{"formula": "amorphous Mo64Al29La7 oxide", "xc": "ML-r2SCAN with HSE06's shift", "remark": "a learned potential made the glass; this method failed a lab check", "predicted Tauc gap [eV]": 4.16}
{"formula": "a-Ti0.43Ta0.3Hf0.16Si0.11O2.15", "xc": "ML-r2SCAN with HSE06's shift", "remark": "a learned potential made the glass; this method failed a lab check", "predicted Tauc gap [eV]": 4.31}
{"formula": "a-Al0.73B0.14Zn0.08Ba0.05O1.435", "xc": "ML-r2SCAN with HSE06's shift", "remark": "a learned potential made the glass; this method failed a lab check", "predicted Tauc gap [eV]": 5.29}
{"formula": "a-Si0.76Y0.24OxNy (N/(N+O) = 0.6)", "xc": "ML-r2SCAN with HSE06's shift", "remark": "a learned potential made the glass; this method failed a lab check", "predicted Tauc gap [eV]": 4.52}
{"formula": "amorphous Y86Mo14 oxynitride with 59% N", "xc": "ML-r2SCAN with HSE06's shift", "remark": "a learned potential made the glass; this method failed a lab check", "predicted Tauc gap [eV]": 2.90}
{"formula": "a-In0.63Pb0.27Ti0.1O1.415", "xc": "ML-r2SCAN with HSE06's shift", "remark": "a learned potential made the glass; this method failed a lab check", "predicted Tauc gap [eV]": 2.73}
{"formula": "amorphous Al11Te73S16", "xc": "ML-r2SCAN with HSE06's shift", "remark": "a learned potential made the glass; this method failed a lab check", "predicted Tauc gap [eV]": 0.61}
{"formula": "amorphous W8Sb9Te83", "xc": "ML-r2SCAN with HSE06's shift", "remark": "a learned potential made the glass; this method failed a lab check", "predicted Tauc gap [eV]": 0.60}
{"formula": "a-As34Si13Te53", "xc": "ML-r2SCAN with HSE06's shift", "remark": "a learned potential made the glass; this method failed a lab check", "predicted Tauc gap [eV]": 0.85}
{"formula": "amorphous B35Ca30As25Al10 oxide", "xc": "ML-r2SCAN with HSE06's shift", "remark": "a learned potential made the glass; this method failed a lab check", "predicted Tauc gap [eV]": 5.40}
{"formula": "amorphous Zn34Sn32Al18Ga16 oxide", "xc": "ML-r2SCAN with HSE06's shift", "remark": "a learned potential made the glass; this method failed a lab check", "predicted Tauc gap [eV]": 2.72}
{"formula": "a-Ga0.63Zr0.24Al0.13O1.62", "xc": "ML-r2SCAN with HSE06's shift", "remark": "a learned potential made the glass; this method failed a lab check", "predicted Tauc gap [eV]": 4.47}
{"formula": "a-Ga0.63Bi0.17Ba0.11Ti0.09O1.49", "xc": "ML-r2SCAN with HSE06's shift", "remark": "a learned potential made the glass; this method failed a lab check", "predicted Tauc gap [eV]": 3.91}
{"formula": "amorphous Fe oxynitride with 62% N", "xc": "ML-r2SCAN with HSE06's shift", "remark": "a learned potential made the glass; this method failed a lab check", "predicted Tauc gap [eV]": 2.73}
{"formula": "amorphous Hf40Ta37Y15Si8 oxide", "xc": "ML-r2SCAN with HSE06's shift", "remark": "a learned potential made the glass; this method failed a lab check", "predicted Tauc gap [eV]": 4.99}
{"formula": "a-Ti0.31Zr0.3Al0.24Nb0.15O1.955", "xc": "ML-r2SCAN with HSE06's shift", "remark": "a learned potential made the glass; this method failed a lab check", "predicted Tauc gap [eV]": 4.26}